Surrogate-model predictions for known or invented materials.

crystal & space group & functional & imaginary part of the dielectric constant at a wavelength of 633 nm \\
\hline
MnRuRhAl & F-43m & ML-DFT-r2SCAN & 24.3 \\
Ti4CoCu5PPd3 & I-4 & ML-DFT-r2SCAN & 22.4 \\
YCo2In7 & I4/mmm & ML-DFT-r2SCAN & 26.9 \\
Ca8Au2Sn & C2/m & ML-DFT-r2SCAN & 11.8 \\